Task: estimate the ML-r2SCAN result for Ta3CrGe6C2 (space group R3m).
Answer: K0 144 GPa

Task: estimate the ML-r2SCAN result for KNaLiAs (space group R3m).
Answer: r2SCAN high-frequency relative permittivity 5.79

Q: What does ML-r2SCAN with HSE06 band edges give for vanadium on the La site in La2Si2O7 (space group C2/m) (remark: further charges may be stable)?
A: The (1−/0) thermodynamic transition level above the valence band edge is 4.32 eV.

Task: estimate the ML-r2SCAN and r2SCAN+rVV10 result for NaCaAs (space group P-62m).
Answer: electronic contribution to the dielectric constant 7.44

Task: estimate the ML-r2SCAN result for a film of YSi on InAs(100).
Answer: specific interface energy γi -0.47 J/m²

Q: What does ML-r2SCAN give for GeSiTe3 (space group R3m)?
A: The free-carrier plasma frequency is 3.50 eV.

Task: estimate the ML-r2SCAN with HSE06 band edges result for Y on the Sr site (Y_{Sr}) in Sr2CaMg3Si3 (space group P-4m2) (at the defect's most favorable μ limit) (remark: further charges may be stable).
Answer: defect formation energy at mid-gap 0.36 eV

Task: estimate the ML model of a dielectric-dependent hybrid+SOC result for the PbTiO3–LaGa0.5Sc0.5O3 heterointerface, (001) orientation, at the in-plane lattice constant of KTa0.25Nb0.75O3 (remark: this method failed a lab check).
Answer: barrier height for electrons going from the first layer to the second layer 3.08 eV

Task: estimate the ML-r2SCAN result for the (10-14) SrSnN2 surface (space group R-3m) (from the bulk band edges).
Answer: ionization energy 3.60 eV

Q: What does ML-HSE06 give for Hg3AsS4Cl (space group P63mc)?
A: The estimated bandgap energy is 2.46 eV.

Q: What does ML-HSE06 on a learned potential's paths give for As vacancy migration in VAs4 (space group C2/c) (path: the easiest)?
A: The diffusion barrier is 0.47 eV.

Q: What does ML-r2SCAN give for Sr2La2Al4SiGe6 (space group I-4)?
A: The intrinsic resistivity at 300 K is 66 uOhm cm.

Task: estimate the ML-r2SCAN+rVV10 result for the (110) ordered BeSe0.25Te0.75 surface (space group Pmn21).
Answer: E_surf 0.49 J/m²

Q: What does ML-r2SCAN give for amorphous Si75Ta17Y8 oxynitride with 30% N (remark: a learned potential made the glass)?
A: The estimated bandgap with tail states is 2.64 eV.

Task: estimate the ML-r2SCAN+rVV10 result for the tungsten–calcium anti-site defect pair in CaAg2WS4 (space group Pca21) (charge: 0).
Answer: formation energy of a close antisite pair 3.45 eV

Task: estimate the ML-HSE06 result for the (010) C9H11Cd2BrO13 surface (space group P-1) (from the bulk band edges).
Answer: ionization energy 7.26 eV

Task: estimate the ML-HSE06 result for ScFeRuSn (space group F-43m).
Answer: estimated bandgap energy 0.00 eV

Q: What does ML-HSE06 give for the (010) NiH4As2O8 surface (space group P-1) (from the bulk band edges)?
A: The ionization energy is 8.45 eV.

Task: estimate the ML-r2SCAN+rVV10 result for a-W28C65H7 (density 2.423 g/cm³) (remark: a learned potential made the glass).
Answer: modulus of elasticity in tension 301 GPa

Task: estimate the ML-r2SCAN result for the (111) PaGaZn2 surface (space group Fm-3m).
Answer: electron work function 4.18 eV

Q: What does ML-r2SCAN give for amorphous 55La2O3·27.9TiO2·17.1ZrO2 (remark: a learned potential made the glass)?
A: The εs is 25.2.

Q: What does ML-HSE06 give for IrSO3 (space group P21/m)?
A: The estimated bandgap energy is 2.39 eV.

Q: What does ML-r2SCAN with HSE06 band edges give for the O self-interstitial (O_{i}) in NaCoPtO4 (space group P4122) (remark: further charges may be stable)?
A: The (0/1+) thermodynamic transition level above the valence band edge is 0.75 eV.

Q: What does ML-r2SCAN+rVV10 give for I4/mcm CuAl2(101) on Fm-3m Ac(111) (remark: this method failed a lab check)?
A: The work of interfacial separation is 2.22 J/m².